trigonal Mo₂VRbO₈ (P3̄m1) has an ML-estimated a lattice parameter of 0.608 nm.

NdFeSeO6 (P-3) has an ML-estimated a lattice parameter of 0.387 nm.